Machine-learning estimates, not calculations

* 2H-tungsten diselenide [No. 194], Na$_{W}$-La$_{W}$: surrogate HSE (remark: shallow levels aren't counted) (−/0) acceptor level above the valence band 0.52 eV